{"compound": "In0.125Ga0.875As0.5625P0.4375/GaAs0.3125P0.4375Sb0.25 heterojunction, (001) orientation, at the in-plane lattice constant of In0.375Al0.625P", "method": "ML-HSE06 + SOC", "remark": "this method failed a lab check", "valence-band offset (first layer minus the second layer) [eV]": -0.38}
{"compound": "Ga0.0625Al0.9375P/In0.125Al0.125Ga0.75P heterojunction, (110) orientation, at the in-plane lattice constant of In0.125Ga0.875P", "method": "ML-HSE06 + SOC", "remark": "this method failed a lab check", "valence-band offset (first layer minus the second layer) [eV]": -0.49}